Machine-learning estimates, not calculations

| compound | space group | system | method | migration barrier [eV] |
|---|---|---|---|---|
| AlN | P6_3mc | Sb(i) diffusion, wurtzite, q=+1 | ML-r2SCAN | 1.49 |